Surrogate-model predictions

estimated HSE run on fluorite calcium fluoride, complex of the F self-interstitial and a Ta dopant on a Ca site (F_i–Ta_Ca) finished: association energy (> 0 is attractive) for (Ta_Ca–F_i)²⁻ from Ta_Ca⁻ + F_i⁻ = -0.13 eV